LuBiAg₂S₄ (Pmn2₁) | ML-r²SCAN+rVV10 (remark: without LO-TO splitting) | top zone-centre optical mode: 319 1/cm
amorphous SiO₂–HfO₂ dielectric stack incorporating a layer of Be–Yb–O with cation fractions of 50% Be and 50% Yb | ML-r²SCAN (remark: a learned potential made the glass; this method failed a lab check; the HfO2 is largely crystalline) | threshold voltage shift: -0.139 V
trigonal CaMg₂As₂(0001) covered by rhombohedral PtTe(0001), lattice match 3 | ML-r²SCAN+rVV10 with HSE06 band edges (remark: this method failed a lab check) | electron barrier height: 1.79 eV
RhNiSb (P4/nmm) | ML-r²SCAN | Drude plasma frequency: 3.09 eV
SiAlOxNy glass (Si:Al = 96:4, O:N = 37:63) | ML-r²SCAN+rVV10 (remark: a learned potential made the glass) | formation energy: -1.67 eV/atom
Si₀.₆₁P₀.₂₈Ti₀.₁₁O₂.₁₄ glass | ML-r²SCAN (remark: a learned potential made the glass) | static relative permittivity εr: 4.90
SnGa₂MgO₆ (P4̄2m), (1 0 2) surface plane | ML-r²SCAN | *OH adsorption energy ΔE from r2SCAN: 0.91 eV
Hg₀.₅₆₂₅Zn₀.₁₈₇₅Cd₀.₂₅Te/Hg₀.₀₆₂₅Cd₀.₄₃₇₅Mg₀.₅Te heterostructure, coherently strained to (110)-oriented CdTe | ML-HSE06 with spin–orbit coupling (remark: this method failed a lab check) | CBM of Hg₀.₀₆₂₅Cd₀.₄₃₇₅Mg₀.₅Te relative to Hg₀.₅₆₂₅Zn₀.₁₈₇₅Cd₀.₂₅Te: 1.02 eV